Properties predicted by machine learning for known or invented materials (not simulated directly)

Calculations on K0.5Ag0.5NbO3/CaHfO3 on K0.5Ag0.5TaO3(001) with an ML model of a dielectric-dependent hybrid + SOC (remark: this method failed a lab check) yield an E<sub>c</sub>(CaHfO<sub>3</sub>) - E<sub>c</sub>(K<sub>0.5</sub>Ag<sub>0.5</sub>NbO<sub>3</sub>) of 3.29 eV.